Task: estimate the ML-HSE06 hybrid DFT result for Cs₆Fe₃Se₁₄ (space group P1).
Answer: predicted bandgap 1.55 eV